Estimated by a model fitted to DFT

Compound	Symmetry	Case	Functional	Result
SiC	P63mc	Ba migration by the vacancy mechanism, 4H, on Si's site, paired with a vacancy of Si, charge -4	estimated r2SCAN	diffusion barrier 3.98 eV
In2O3	-	interstitial H atom in the +1 charge state, bixbyite	ML-predicted r2SCAN	rate-limiting migration barrier 0.93 eV